Rough figures, taken from calculations and perturbed at random

crystal; space group; case; method; remark; result
wurtzite AlN; -; single C atom replacing N directly beside substitutional Ca on the Al site; approximate HSE06; -; transition level for 0/-1 relative to the VBM 1 eV
baddeleyite-type HfO2; -; Ti in place of one Hf atom; approximate HSE06; -; (0/-1) level measured from the valence band maximum 3.46 eV
diamond cubic Si; -; S_Si-Zn_Si pair; approximate HSE06; -; thermodynamic charge transition level (+1/0) from the valence band -0.27 eV
rhombohedral LaAlO3; R-3c; Sr_La-Sr_La complex; approximate HSE06; the host may rearrange around Sr_La–Sr_La(+1); energy of the +1/0 transition above the valence band top 0.03 eV